Rough figures, taken from calculations and perturbed at random.

The approximate r2SCAN result for the impurity-vacancy binding energy (positive for attraction) of migration of the Mo(Ti)–V(Ti) pair in hexagonal Ti (P63/mmc, hcp) is about 0.16 eV.
Applied to Te in Ru at 400 K, approximate r2SCAN gives the segregation energy at the most favorable site as -1.3 eV.
The approximate HSE06 value of the binding energy of the complex (Fermi level at the host's own trapped hole's level, positive = bound) for a N-for-O substitution adjacent to the H interstitial in anatase TiO2 (remark: the host may rearrange around N_O–H_i(+8); N_O–H_i(+8) may not be converged; the host may rearrange around N_O(+7); N_O(+7) may not be converged) is about -0.2 eV.
When interstitial Cu at the GaAs/Ge(001) interface (0.78·10¹⁴ at./cm²) (remark: another sort of site lies lower) is treated with approximate r2SCAN, the segregation energy from bulk GaAs is -0.27 eV.
In the case of migration of the Be(Ga)–V(Ga) pair in hexagonal GaN (P63mc, wurtzite, -4 charge state) (remark: The guest and the vacancy have formal charges of one sign, so they may repel, and be kept together only by the definition), the ΔEm for migration in the (0 0 1) plane from approximate HSE06 is 1.85 eV.
With exchange and correlation described by approximate HSE06, the binding energy of the complex (neutral defects, positive = bound) for a C-for-N substitution adjacent to the H interstitial in c-BN is about 5.18 eV.
For an InGaSb2(112) [zincblende (110)]/cubic HfO2(110) junction, approximate r2SCAN+rVV10 with HSE06 band edges gives the VBO (InGaSb2 − HfO2) as about 3.73 eV.
Note that the approximate HSE06 metastable (2+/+) defect level below the bottom of the conduction band for a N-for-O substitution in monoclinic HfO2 (P21/c) is about 4.15 eV.
